Estimated by a model fitted to DFT

Crystal & Functional & Remark & Ideal work of separation (W_sep) [J/m^2] \\
\hline
Cs(100) [Im-3m]/KGa3(112) [I-4m2] & ML-r2SCAN+rVV10 & this method failed a lab check: work of separation & 0.82 \\
Se(10-10) [P3121]/AlF3(0001) [R-3c] & ML-r2SCAN+rVV10 & - & 0.21 \\
Cu2SnTe3(010) [Imm2]/HgIn(10-14) [R-3m] & ML-r2SCAN+rVV10 & - & 0.73 \\
Pt2Si(112) [I4/mmm]/Zr2Ni(101) [I4/mcm] & ML-r2SCAN+rVV10 & - & 4.04 \\
AlB2(0001) [P6/mmm]/Sr3BiN(100) [Pm-3m] & ML-r2SCAN+rVV10 & this method failed a lab check: work of separation & 1.45 \\
WP2(010) [Cmc21]/Cu3Al(001) [Pmmn] & ML-r2SCAN+rVV10 & - & 2 \\
ZrSiSe(001) [P4/nmm]/Bi12GeO20(100) [I23] & ML-r2SCAN+rVV10 & this method failed a lab check: work of separation & 0.43 \\
TiAl(101) [P4/mmm]/MgPd(111) [Pm-3m] & ML-r2SCAN+rVV10 & - & 3.14 \\
Fd-3m LiGa(100) on P63/mmc SrAgP(10-10) & ML-r2SCAN+rVV10 & this method failed a lab check: work of separation & 0.98 \\
CdAs2(100) [I4122]/InSe(0001) [R3m] & ML-r2SCAN+rVV10 & - & 0.35 \\
P63/mmc Tm(10-10) on Fd-3m LuRh2(111) & ML-r2SCAN+rVV10 & - & 4 \\
Cr(110) [Im-3m]/ZnCr2O4(110) [Fd-3m] & ML-r2SCAN+rVV10 & this method failed a lab check: work of separation & 2.45 \\